The numbers that follow are not calculations or measurements: all are machine-learned estimates of what the specified method would give. Some random noise has been added.

Using surrogate HSE06, we find that the pair binding energy (neutral charge states, negative if unbound) for the 1NN complex of the Sn_Ge substitutional defect with a single vanadium interstitial in germanium is 0.9 eV.
Our surrogate r2SCAN estimate of the impurity-modified work of separation for an interface holding a sheet density of 4.6e14 N atoms per cm² between Cd(0001) and rhenium diboride-type ReB2(10-10) (remark: not checked against measurements) is 1.3 J/m2.
In this work, the bulk-to-interface transfer energy (dopant energy at the best interface site minus that in the semiconductor) for Mn at an interstitial site at the boundary between Ge(001) and a film of TaCr2 (remark: an idealized interface) at the surrogate r2SCAN level is -2.2 eV.
With the surrogate r2SCAN functional, the interface segregation energy for Sb on Si(111) with one H atom in an interstitial position at the interface (remark: an idealized interface) works out to about -0.7 eV.
Property: pairing energy (isolated neutral defects minus neutral pair, positive if bound); system: a defect pair in SiGe, ordered as zinc blende (the real alloy is random) with the Li_i defect next to the Si monovacancy; surrogate HSE06 value: about 1.5 eV.
Surrogate r2SCAN interface segregation energy for the N-on-Si substitution at the interface of TaRh3 on Si(001) (remark: an idealized interface): -3.2 eV.
The defect-pair binding energy for the first-neighbour pair formed by the F_i defect and the Zr_i defect in rutile GeO2 (remark: all defects neutral), according to surrogate HSE06, is 5.14 eV.
We consider the Pt interstitial in the first coordination shell of the Co_Ge substitutional defect in quartz-type GeO2, for which the surrogate HSE06 binding energy (drop in energy from two distant neutral defects to one neutral pair) is 4.71 eV.
For the S_i defect with substitutional Re on the Si site as its nearest neighbour in SiGe, ordered as zinc blende (the real alloy is random) (remark: all defects neutral), the surrogate HSE06 pair binding energy is 0.9 eV.
Surrogate r2SCAN | the Ca(001)/β-gallia-type Ga2O3(100) boundary decorated with B at an areal density of 9.1 nm^-2 (remark: not checked against measurements) | work of separation | about 1.25 J/m2
For reference, the surrogate r2SCAN segregation energy (negative when the best interface site is more stable than a site inside the semiconductor) for an interstitial vanadium atom in the interfacial region of Lu (hcp)/Si(001) (remark: an idealized interface) is -1.2 eV.
Checked the surrogate HSE06 neutral-state binding energy for the Ca_Al substitutional defect as a nearest neighbour of the O-on-N substitution in AlN (P63mc) and got 5.2 eV.
The table lists the surrogate HSE06 binding energy (drop in energy from two distant neutral defects to one neutral pair) for a single Bi atom replacing P and the Ga-on-In substitution on neighbouring sites in InP as about 0.42 eV.
Surrogate HSE06 predicts the total association energy (energy released when the vacancy and all dopants come together, all species neutral) for a cluster of four In substituted next to a vacancy in germanium to be 4.14 eV.
Surrogate HSE06 | interstitial Co trapped by a dopant-vacancy complex of composition SnV in Si | interstitial binding energy (relative to the existing neutral cluster and a distant neutral interstitial, positive if bound) | 3.2 eV
